ML-r2SCAN+rVV10 with HSE06 band edges predicts that Co(0001) on top of MgCO3(10−14) has a Schottky barrier Φ_n of 2.7 eV. ML-r2SCAN+rVV10 with HSE06 band edges gives Na(110) on top of layered boron nitride-type BN(0001) a Schottky barrier Φ_n of 1.5 eV. ML-r2SCAN+rVV10 with HSE06 band edges gives Pt(111) on PbF2(110) (fluorite structure) a Schottky barrier Φ_n of 3.3 eV. ML-r2SCAN+rVV10 with HSE06 band edges predicts that In(101) on top of LiCl(001) has a Schottky barrier Φ_n of 3.6 eV. ML-r2SCAN+rVV10 with HSE06 band edges predicts that Sr(111) on top of BeAl2O4(101) has a Schottky barrier Φ_n of 3.3 eV. ML-r2SCAN+rVV10 with HSE06 band edges predicts that Pd(001) on Li2CO3(001) (zabuyelite structure) has a Schottky barrier Φ_n of 4.3 eV. ML-r2SCAN+rVV10 with HSE06 band edges gives CuPd(110) on top of tetragonal zirconia-type HfO2(001) a Schottky barrier Φ_n of 2.1 eV. ML-r2SCAN+rVV10 with HSE06 band edges gives Cr(110) on top of Mg-terminated KMgF3(001) a Schottky barrier Φ_n of 3.9 eV. ML-r2SCAN+rVV10 with HSE06 band edges predicts that K(110) on CaTiO3(001) (orthorhombic perovskite structure) has a Schottky barrier Φ_n of -0.1 eV. ML-r2SCAN+rVV10 with HSE06 band edges gives Cd(0001) on top of Sc2Si2O7(110) a Schottky barrier Φ_n of 1.6 eV. ML-r2SCAN+rVV10 with HSE06 band edges gives Pt(001) on top of diamond-type C(110) a Schottky barrier Φ_n of 4.0 eV. ML-r2SCAN+rVV10 with HSE06 band edges predicts that Cu3Au(111) on top of BaF2(110) has a Schottky barrier Φ_n of 4.1 eV. ML-r2SCAN+rVV10 with HSE06 band edges predicts that Ni(001) on top of BaO-terminated BaZrO3(001) has a Schottky barrier Φ_n of 1.6 eV. ML-r2SCAN+rVV10 with HSE06 band edges gives Re(0001) on top of Hf-terminated SrHfO3(010) a Schottky barrier Φ_n of 2.4 eV. ML-r2SCAN+rVV10 with HSE06 band edges predicts that Cu3Au(111) on top of CaF2(111) has a Schottky barrier Φ_n of 4.1 eV. ML-r2SCAN+rVV10 with HSE06 band edges predicts that Mo(110) on CaWO4(001) (scheelite structure) has a Schottky barrier Φ_n of 1.3 eV. ML-r2SCAN+rVV10 with HSE06 band edges predicts that Pt(111) on top of La2SiO5(100) has a Schottky barrier Φ_n of 3.7 eV. ML-r2SCAN+rVV10 with HSE06 band edges predicts that In(101) on top of SnO2(110) has a Schottky barrier Φ_n of -0.5 eV. ML-r2SCAN+rVV10 with HSE06 band edges gives Au(111) on top of Ti-terminated CaTiO3(010) a Schottky barrier Φ_n of 1.0 eV. ML-r2SCAN+rVV10 with HSE06 band edges predicts that Ce(001) on top of Pb-terminated PbTiO3(100) has a Schottky barrier Φ_n of 0.5 eV. ML-r2SCAN+rVV10 with HSE06 band edges predicts that CoAl(110) on top of CaCO3(10−14) has a Schottky barrier Φ_n of 3.5 eV. ML-r2SCAN+rVV10 with HSE06 band edges predicts that Ir(001) on top of β-gallia-type Ga2O3(010) has a Schottky barrier Φ_n of 1.3 eV. ML-r2SCAN+rVV10 with HSE06 band edges predicts that Sb(0001) on top of Ta3N5(110) has a Schottky barrier Φ_n of 0.6 eV. ML-r2SCAN+rVV10 with HSE06 band edges gives Sc(0001) on YF3(111) (β-YF3 structure) a Schottky barrier Φ_n of 2.7 eV.